- scandium ruthenium palladium silicide ScRuPdSi2 (No. 119): ML-DFT-r2SCAN cohesion energy 5.61 eV per atom
- InAs0.375P0.625/InAs0.1875P0.8125 on InP(001): ML-HSE06+SOC predicted bandgap of InAs0.375P0.625 0.95 eV
- ZnAl3ZrN5 (P63mc): ML-r2SCAN+SOC SOC-induced valence-band spin splitting 0.07 meV
- CuMn3(AsO4)4 (Pm): ML-r2SCAN+U μ_0M 0.320 T
- Y-Mg-Cu compound YMgCu10 (No. 47): ML-DFT-r2SCAN crystal density 7.40 g/cm3
- BCoF11Sr2V (No. 60): ML-r2SCAN+U lower limit of lattice thermal conductivity 0.96 W/(m K)
- Rh-Bi-Al compound Rh4Bi5Al (No. 123): ML-DFT-r2SCAN absorption cross section per unit volume of a small sphere in water from 400 to 700 nm 14.8 μm²/μm³
- BaAl2Ir2 (I4/mmm): ML-DFT-r2SCAN imaginary part of the dielectric constant due to interband transitions at 1 eV 23.1